Surrogate-model predictions

Within estimated HSE06 hybrid DFT, the (Ag_Si + Ga_O) complex in hafnium orthosilicate (space group I41/amd) is found to have a binding energy Eb (> 0 is attractive) for Fermi level in the middle of the gap of 2.9 eV.
Within ML-estimated HSE06 hybrid DFT, Cu on Ga's site next to Mo on Ga's site in β-Ga2O3 (space group C2/m) (remark: shallow levels aren't counted) is found to have a (-1/-2) level relative to the valence band maximum of 4 eV.